Surrogate-model predictions

At the ML-estimated hybrid DFT (HSE06) level, a C–Mg defect pair (CGa–MgGa) in beta-gallium sesquioxide shows a binding energy (positive if they attract) (Fermi level at the host's own trapped hole's level) of 0.57 eV. According to ML-estimated hybrid DFT (HSE06), a Bi–N defect pair (Bi_{Ge}–N_{i}) in diamond-cubic germanium [Fd-3m] has a binding energy (positive if they attract) (Bi_Ge(+1) + N_i(-1) → Bi_Ge–N_i(0)) of 0.75 eV. According to ML-estimated hybrid DFT (HSE06), a Fe–vacancy defect pair (FeZr–VHf) in ordered Hf0.5Zr0.5O2 [Pc] (an ordered alloy) has a binding energy (positive if they attract) (Fe_Zr(-2) + v_Hf(-4) → Fe_Zr–v_Hf(-6)) of -0.9 eV. According to surrogate hybrid DFT (HSE06), a P–N defect pair (P_{Si}–N_{i}) in zinc-blende Si0.5Ge0.5 (an ordered alloy) has a binding energy (positive if they attract) (P_Si(+1) + N_i(-1) → P_Si–N_i(0)) of 0.71 eV.